Approximate values from a learned model for materials that may not exist (not first-principles results).

compound	symmetry	theory	largest electromechanical coupling k_t² [%]
MgTiRhAl intermetallic	F-43m	ML-r2SCAN	0.23
PbAs<sub>2</sub>Se<sub>4</sub>	P1	ML-r2SCAN+rVV10 and r2SCAN	17.51